Values estimated by a neural network for materials that may not exist (not calculations):

Calculations on the tetragonal PrSF(001)/cubic gallium arsenide (110) interface with ML-r2SCAN+rVV10 with HSE06 band edges (remark: 4f levels left out) yield a hole barrier from PrSF into GaAs of -2.1 eV.
Calculations on orthorhombic AuGd$_2$RbSe$_4$ (#63) with ML-r2SCAN+rVV10 and PBEsol yield an electronic contribution to the dielectric constant of 8.
Calculations on monoclinic AsO$_6$Se$_2$Te$_3$ (#12) with ML-r2SCAN+rVV10 yield a formation energy of -0.9 eV atom⁻¹.
Calculations on tetragonal AuC$_{16}$SrTa$_7$Zr$_7$ (#107) with ML-GGA-PBEsol yield a bulk modulus B$_0$ of 244 GPa.